formula  theory  interface energy [J/m²]
YGa2–Ge(111) interface  ML-r²SCAN  0.27
MgAu–3C-SiC(100) interface  ML-r²SCAN  1.80
Pt2Si–ZnS(001) interface  ML-r²SCAN  1.27
Hf2Ga–O-terminated diamond(110) interface  ML-r²SCAN  -4.54
Li on 6H-SiC(0001)  ML-r²SCAN  1.21
CoSn2–Ge(111) interface  ML-r²SCAN  0.59
V4As3 on AlN(0001)  ML-r²SCAN  2.28
Zr2Rh–Cd2SeTe(110) interface  ML-r²SCAN  -0.08
ZrGe2–H-terminated diamond(111) interface  ML-r²SCAN  0.25
Zr5Si3–AlGaAs2(110) interface  ML-r²SCAN  0.48
ZrH on 3C-SiC(110)  ML-r²SCAN  1.35
LaZn on AlN(10-10)  ML-r²SCAN  1.24
Ti3AlC2–SiGe(110) interface  ML-r²SCAN  -0.78
PdSi–AlN(000-1) interface  ML-r²SCAN  1.71
ZrC–N-terminated diamond(100) interface  ML-r²SCAN  2.95
Rh3Te2–AlAs(001) interface  ML-r²SCAN  0.42
MgEr–CdS(0001) interface  ML-r²SCAN  -2.92
Mg3La on 4H-SiC(000-1)  ML-r²SCAN  1.09
BePd–ZnTe(001) interface  ML-r²SCAN  0.93
LaPt5–GaSb(100) interface  ML-r²SCAN  0.07
NiSb–Si(111) interface  ML-r²SCAN  0.40
NbNi3 on AlGaN2(0001)  ML-r²SCAN  1.97
PtGe2–InGaAs2(001) interface  ML-r²SCAN  0.69
Mg5Ga2–Si(111) interface  ML-r²SCAN  0.60
Pd2B on InAlP2(110)  ML-r²SCAN  0.45
YGa6–SiGe(100) interface  ML-r²SCAN  0.34
RhSi–4H-SiC(000-1) interface  ML-r²SCAN  1.76
LaIr2 on β-Ga2O3(001)  ML-r²SCAN  -0.88
CoSn2–InGaP2(001) interface  ML-r²SCAN  0.61
PdGa–SiGe(100) interface  ML-r²SCAN  0.87
WNi4–Si(111) interface  ML-r²SCAN  -0.75
PtAl2 on AlGaAs2(110)  ML-r²SCAN  0.97